ML-HSE06 gives N substituting for Si in beta-B<sub>3</sub>Si (remark: further charges may be stable) an acceptor ionization energy (0/-1) of 1.1 eV.
ML-PBEsol gives Cr<sub>5</sub>Ge [Immm] an electron-phonon resistivity at 300 K of 58 micro-ohm cm.